Compound & Functional & Remark & Barrier height for electrons going from Si0.5Ge0.5 to Si0.875Ge0.125 [eV] \\
\hline
Si0.5Ge0.5–Si0.875Ge0.125 heterointerface, (001) orientation, at the in-plane lattice constant of Si & ML-HSE06 with spin–orbit coupling & this method failed a lab check & -0.14 \\